Y2ScTl7Zn2Te10 (C2/m) was studied in ML-r2SCAN+rVV10, where its elastic tensor component C11 equals 51 GPa.